Formula & Symmetry & Functional & Remark & Result \\
\hline
monoclinic P$_{2}$O$_{3}$ & P2$_{1}$, monoclinic & ML-r2SCAN and r2SCAN+rVV10 & - & electronic contribution to the dielectric constant 3.37 \\
In$_{x}$Ga$_{1-x}$N (x = 0.125)–In$_{0.3125}$Al$_{0.6875}$As$_{0.125}$P$_{0.875}$ heterointerface on a (110) Ge substrate & - & ML-HSE06+SOC & this method failed a lab check & E$_{v}$(first layer) - E$_{v}$(second layer) -0.08 eV \\
rhombohedral Cd$_{2}$YSbO$_{6}$ & R3, rhombohedral & ML-HSE & - & electronic contribution to the dielectric constant 3.97 \\
Ti$_{4}$P$_{3}$/InGaP$_{2}$(001) & - & ML-r2SCAN with HSE06 band edges & this method failed a lab check & Schottky barrier height for electrons 0.84 eV \\